Estimated by a model fitted to DFT

{"compound": "tetragonal OSn", "system": "migration of the Pd interstitial, charge state 0", "method": "ML-HSE06", "migration barrier [eV]": 0.69}
{"compound": "orthorhombic NiSi", "system": "migration of the Bi_Si–V_Si pair", "method": "surrogate r2SCAN", "migration barrier [eV]": 1.99}
{"compound": "ZrN", "space_group": "Fm-3m", "system": "Cu migration by the vacancy mechanism, rock-salt, on N's site, paired with a vacancy of N", "method": "estimated r2SCAN", "migration barrier [eV]": 3.61}
{"compound": "fcc Rh", "system": "migration of the In_Rh–V_Rh pair", "method": "ML-predicted r2SCAN", "migration barrier [eV]": 2.02}
{"compound": "bixbyite O3Y2", "system": "migration of the Se interstitial, charge state -2", "method": "ML-predicted r2SCAN", "migration barrier [eV]": 1.59}
{"compound": "InGaZnO4", "space_group": "P2/m", "system": "vanadium migration by the interstitial mechanism, ordered crystalline, charge +2", "method": "surrogate r2SCAN", "migration barrier [eV]": 1.09}
{"compound": "AlAs", "space_group": "F-43m", "system": "Li migration by the vacancy mechanism, zinc-blende, on Al's site, paired with a vacancy of Al, charge -5", "method": "ML-predicted r2SCAN", "migration barrier [eV]": 1.71}
{"compound": "bulk 2H-Se2W", "system": "migration of the As interstitial, charge state +3", "method": "surrogate r2SCAN", "migration barrier [eV]": 1.41}